Estimates, from a fitted model

For each compound: ML-estimated phonon thermal conductivity [W m⁻¹ K⁻¹]; ML-estimated thermal conductivity [W/(m K)]; ML-estimated thermal expansion coefficient [10⁻⁶/K]
CuAs$_2$ 2.28 12.7 12
AgTe$_2$B 1.64 2.02 9
Ba$_5$Sn$_2$P$_6$ 1.43 1.18 12
Ba$_{0.92}$Fe$_4$Sb$_{6.02}$O$_{6.02}$ 2.74 2.47 12
YbZn$_2$Bi$_2$ 2.15 1.92 15
InSe$_3$Ge 1.94 1.47 12
Sr2Mn2As3 3.44 2.95 15
CrGa$_2$Te 3.32 7.5 14
ZrAlRu$_2$ 11.2 34.0 9
NaB3P2Se10 1.10 1.59 19
Rb2SrHg 0.59 6.0 46
Ce$_2$Os$_{25}$P$_{12}$ 6.0 7.5 7.2
rhombohedral GeTe$_3$As [R$\bar{3}$] 0.78 0.83 15
Ca(MgIn)2 2.80 42.0 21
trigonal YbAl$_2$Cu$_2$ [P$\bar{3}$m1] 5.9 43.7 15
Ca$_2$ZnP$_2$ 2.88 3.09 13
Eu0.96P1.194Fe4Sb10.746 1.74 1.77 13
CdSiSb$_2$ 4.26 4.68 6.0
BaCa$_4$Cd$_4$Sb$_2$As$_4$ 1.24 1.29 16
Ca$_3$AlP$_3$ 2.53 2.54 13
AlCrPd2 4.24 21.5 13
CuRhS$_2$ 12.2 5.7 7.3
BaCu$_2$Te$_{1.5}$Se$_{0.5}$ 0.68 0.54 19
Gd$_2$AuH$_4$ 3.97 11.2 14